According to ML-r2SCAN+rVV10 with HSE06 band edges, a Zn-on-Te antisite (Zn$_{\mathrm{Te}}$) in ordered Mg$_{0.75}$Zn$_{0.25}$Te [P$\bar{4}$3m] (under the most favorable growth conditions for the defect) (remark: further charges may be stable) has an E$_{form}$ (E$_F$ at midgap) of 3.22 eV. According to an ML model of the study of a defect (r2SCAN, against HSE06's band edges, with one trapped carrier's self-interaction removed), Ag in an interstitial position (Ag$_{\mathrm{i}}$) in BaTiO$_3$ [R3m] (remark: further charges may be stable) has an E$_{form}$ (mid-gap Fermi level, growth conditions favoring the defect) of 5.86 eV. According to ML-r2SCAN with HSE06 band edges, a Gd-on-Sr substitution (Gd$_{\mathrm{Sr}}$) in SrAgSeF [P4/nmm] (under the most favorable growth conditions for the defect) (remark: further charges may be stable) has an E$_{form}$ (E$_F$ at midgap) of 0.36 eV. At the ML-r2SCAN with HSE06 band edges level, H in an interstitial position (H$_{\mathrm{i}}$) in Ca$_3$Al$_2$As$_4$ [C2/c] (under the most favorable growth conditions for the defect) (remark: further charges may be stable) shows an E$_{form}$ (E$_F$ at midgap) of 1.07 eV. At the ML model of the study of a defect (r2SCAN, against HSE06's band edges, with one trapped carrier's self-interaction removed) level, Cu in an interstitial position (Cu$_{\mathrm{i}}$) in SnC [P6$_3$mc] (remark: further charges may be stable) shows an E$_{form}$ (mid-gap Fermi level, growth conditions favoring the defect) of 2.05 eV. According to ML-r2SCAN with HSE06 band edges, an Al-on-Te antisite (Al$_{\mathrm{Te}}$) in GaAlTeS [R3m] (under the most favorable growth conditions for the defect) (remark: further charges may be stable) has an E$_{form}$ (E$_F$ at midgap) of 2.47 eV. According to an ML model of the study of a defect (r2SCAN, against HSE06's band edges), Al on Cu's site in AgCuHgGeS4 [I-4] (remark: further charges may be stable) has an E$_{form}$ (mid-gap Fermi level, growth conditions favoring the defect) of 0.55 eV. At the ML-r2SCAN with HSE06 band edges level, a Ca-on-In substitution (Ca$_{\mathrm{In}}$) in In$_3$PO$_4$ [P6$_3$] (under the most favorable growth conditions for the defect) (remark: further charges may be stable) shows an E$_{form}$ (E$_F$ at midgap) of 1.53 eV. According to ML-r2SCAN with HSE06 band edges, Hf on Y's site in Y3IrO6 [R-3] (in the growth that favours it most) (remark: further charges may be stable) has an E$_{form}$ (E$_F$ at midgap) of 2.05 eV. At the ML-r2SCAN with HSE06 band edges level, an Ir-on-P substitution (Ir$_{\mathrm{P}}$) in Li$_3$P$_7$ [P2$_1$2$_1$2$_1$] (under the most favorable growth conditions for the defect) (remark: further charges may be stable) shows an E$_{form}$ (E$_F$ at midgap) of 3.08 eV. According to ML-r2SCAN with HSE06 band edges, an O-on-S substitution (O$_{\mathrm{S}}$) in IrSiS [P2$_1$/c] (under the most favorable growth conditions for the defect) (remark: further charges may be stable) has an E$_{form}$ (E$_F$ at midgap) of 2.46 eV. At the ML-r2SCAN with HSE06 band edges level, Dy vacancy in Dy2ZnS4 [Pnma] (in the growth that favours it most) (remark: further charges may be stable) shows an E$_{form}$ (E$_F$ at midgap) of 1.98 eV. At the ML-r2SCAN with HSE06 band edges level, a Cu-on-Mg antisite (Cu$_{\mathrm{Mg}}$) in Mg$_2$CuNbO$_6$ [I4/m] (under the most favorable growth conditions for the defect) (remark: further charges may be stable) shows an E$_{form}$ (E$_F$ at midgap) of 0.44 eV. According to ML-r2SCAN with HSE06 band edges, interstitial H in Y2(CN2)3 [R-3c] (in the growth that favours it most) (remark: further charges may be stable) has an E$_{form}$ (E$_F$ at midgap) of 1.53 eV. At the ML model of the study of a defect (r2SCAN, against HSE06's band edges, with one trapped carrier's self-interaction removed) level, interstitial B in Y3InO6 [R-3] (remark: further charges may be stable) shows an E$_{form}$ (mid-gap Fermi level, growth conditions favoring the defect) of 2.82 eV. According to ML-r2SCAN with HSE06 band edges, an Ir-on-P substitution (Ir$_{\mathrm{P}}$) in CdP$_2$ [P4$_3$2$_1$2] (under the most favorable growth conditions for the defect) (remark: further charges may be stable) has an E$_{form}$ (E$_F$ at midgap) of 3.06 eV.